Estimates for ideal, clean interfaces

Im-3m Ta(100) on P4/mbm KAlF4(001); ML-r2SCAN+rVV10 (remark: this method failed a lab check: work of separation); work of separation 0.2 J/m²
Cu3Au (110) [Pm-3m] on an YCu5 (10-10) [P6/mmm] substrate; ML-r2SCAN+rVV10; work of separation 3.03 J/m²
BiOCl (001) [P4/nmm] on a LaAlO3 (01-12) [R-3c] substrate; ML-r2SCAN+rVV10; work of separation 0.45 J/m²
SrTl (111) [Pm-3m] on a Nb2O5 (100) [C2/c] substrate; ML-r2SCAN+rVV10 (remark: this method failed a lab check: work of separation); work of separation 1.58 J/m²
Pt5Se4 (001) [P2_1/c] on a La2SiO5 (010) [P2_1/c] substrate; ML-r2SCAN+rVV10 (remark: this method failed a lab check: work of separation); work of separation 0.69 J/m²
BAsO4 (100) [I-4] on an YPtSb (110) [F-43m] substrate; ML-r2SCAN+rVV10; work of separation 1.08 J/m²
Li (110)–rhombohedral MoB2-type MoB2 (01−12) interface; ML-r2SCAN+rVV10 (remark: this method has passed no lab check, and failed one on pairs that react); work of separation 2.98 J/m²
MgPd (100) [Pm-3m] on a RbF (100) [Fm-3m] substrate; ML-r2SCAN+rVV10 (remark: this method failed a lab check: work of separation); work of separation 0.4 J/m²
BaAg5 (0001) [P6/mmm] on a Cs2PtC2 (10-10) [P-3m1] substrate; ML-r2SCAN+rVV10 (remark: this method failed a lab check: work of separation); work of separation 0.41 J/m²
NbPd3 (112) [I4/mmm] on a RbNdS2 (10-14) [R-3m] substrate; ML-r2SCAN+rVV10 (remark: this method failed a lab check: work of separation); work of separation 1.16 J/m²
NbAs (103) [I4_1md] on a PrMg (110) [Pm-3m] substrate; ML-r2SCAN+rVV10; work of separation 2.26 J/m²
SrCN2 (01-12) [R-3m] on a KCl (110) [Fm-3m] substrate; ML-r2SCAN+rVV10; work of separation 0.41 J/m²
Ca2Nb2O7 (110) [Fd-3m] on a ZnTe (110) [F-43m] substrate; ML-r2SCAN+rVV10; work of separation 0.34 J/m²
Fd-3m LiGa(100) on P4/mmm Sr2Nb5O9(001); ML-r2SCAN+rVV10; work of separation 1.64 J/m²
ThTe (110) [Pm-3m] on a CuAu3 (100) [Pm-3m] substrate; ML-r2SCAN+rVV10; work of separation 2.36 J/m²
B6P (0001) [R-3m] on a SrCO3 (001) [Pnma] substrate; ML-r2SCAN+rVV10; work of separation 0.8 J/m²
MgCu2 (110) [Fd-3m] on an OsSi (100) [P2_13] substrate; ML-r2SCAN+rVV10 (remark: this method failed a lab check: work of separation); work of separation 3.66 J/m²
Pt3Ge (101) [I4/mcm] on an YOF (0001) [R-3m] substrate; ML-r2SCAN+rVV10 (remark: this method failed a lab check: work of separation); work of separation 0.45 J/m²
In (101) [I4/mmm] on a VNi3 (101) [I4/mmm] substrate; ML-r2SCAN+rVV10; work of separation 3.28 J/m²
NbRu (101) [P4/mmm] on a MnAs (10-10) [P6_3/mmc] substrate; ML-r2SCAN+rVV10; work of separation 2.77 J/m²
Pm-3n Nb3Ge(111) on R-3m Pt3Te4(0001); ML-r2SCAN+rVV10; work of separation 2.4 J/m²
Pd7Se4 (110) [P2_12_12] on an In (001) [I4/mmm] substrate; ML-r2SCAN+rVV10; work of separation 1.96 J/m²
PtTe (0001) [R-3m] on a Nb3S4 (10-10) [P6_3/m] substrate; ML-r2SCAN+rVV10; work of separation 1.18 J/m²
TaNi2 (110) [I4/mmm] on an OsAl2 (001) [I4/mmm] substrate; ML-r2SCAN+rVV10 (remark: this method failed a lab check: work of separation); work of separation 3.82 J/m²
LaRh (010) [Cmcm] on an In2O3 (110) [Ia-3] substrate; ML-r2SCAN+rVV10 (remark: this method failed a lab check: work of separation); work of separation 2.32 J/m²
Ho2O2Se (0001) [P-3m1] on a CdF2 (111) [Fm-3m] substrate; ML-r2SCAN+rVV10; work of separation 1.6 J/m²
NiSb2 (010) [Pnnm] on a BiGaO3 (001) [Pcca] substrate; ML-r2SCAN+rVV10 (remark: this method failed a lab check: work of separation); work of separation 0.64 J/m²
Fe(110) on Y-ended YB2(0001) (aluminium diboride structure); ML-r2SCAN+rVV10 (remark: this method has passed no lab check, and failed one on pairs that react); work of separation 3.24 J/m²
Cu (100) [Fm-3m] on a Ta (111) [Im-3m] substrate; ML-r2SCAN+rVV10; work of separation 3.7 J/m²
Pm-3m ZrRu(110) on Immm K2PtS2(011); ML-r2SCAN+rVV10 (remark: this method failed a lab check: work of separation); work of separation 1.05 J/m²
BaAg5 (10-10) [P6/mmm] on a TaSb2 (20-1) [C2/m] substrate; ML-r2SCAN+rVV10; work of separation 1.64 J/m²
BeSiN2 (010) [Pna2_1] on a Li2ZrF6 (10-10) [P-31m] substrate; ML-r2SCAN+rVV10; work of separation 1.63 J/m²